Estimated by a model fitted to DFT

Formula & Method & Remark & Work of separation [J/m²] \\
\hline
Fm-3m NaCl(100) on P4/nmm AgLaOS(001) & estimated r2SCAN+rVV10 & - & 0.66 \\
P-3m1 SrZn2P2(0001) on F-43m InP(111)B & estimated r2SCAN+rVV10 & - & 1.2 \\
R-3m NaTmS2(10-14) on P-43m Cu3NbSe4(100) & estimated r2SCAN+rVV10 & - & 0.83 \\
cubic SrCl₂(111) with a rhombohedral InF₃(011̄2) overlayer & estimated r2SCAN+rVV10 & - & 0.8 \\
cubic YB₁₂(110) with a cubic TiN(100) overlayer & estimated r2SCAN+rVV10 & - & 1.99 \\
orthorhombic SrZnO₂(100) with a cubic Co(111) overlayer & estimated r2SCAN+rVV10 & this method failed a lab check: work of separation & 1.57 \\
cubic CdS(110) with a cubic PrMg₂(110) overlayer & estimated r2SCAN+rVV10 & this method failed a lab check: work of separation & 2 \\
orthorhombic Pd₃S(001) with a tetragonal Ti₃Ge(110) overlayer & estimated r2SCAN+rVV10 & - & 3.55 \\
I4/mmm NbPd3(001) on Fm-3m NbN(100) & estimated r2SCAN+rVV10 & - & 3.06 \\
I4/mmm In(101) on F-43m CdSe(111)A & estimated r2SCAN+rVV10 & this method failed a lab check: work of separation & 0.74 \\
tetragonal ZrAl₃(101) with a cubic CuAu₃(100) overlayer & estimated r2SCAN+rVV10 & - & 3.38 \\
P4/mmm FeNi(001) on F-43m AlAs(110) & estimated r2SCAN+rVV10 & this method failed a lab check: work of separation & 2.14 \\
Ti-terminated Ti₂GaC(0001) with a Ga(010) overlayer & estimated r2SCAN+rVV10 & this method has passed no lab check, and failed one on pairs that react & 3.82 \\
orthorhombic BaPdS₂(010) with a cubic Ge(110) overlayer & estimated r2SCAN+rVV10 & - & 0.69 \\
cubic YRh₂(110) with a cubic TiRu(110) overlayer & estimated r2SCAN+rVV10 & - & 4.16 \\
Fm-3m Ir(110) on P-3m1 Mg3Sb2(10-11) & estimated r2SCAN+rVV10 & this method failed a lab check: work of separation & 2.99 \\